At the ML-r2SCAN+rVV10 with HSE06 band edges level, the single-layer PtTe$_2$/ZrTe$_2$ interface (remark: this method failed a lab check) shows a Schottky barrier to the conduction band of 0.88 eV.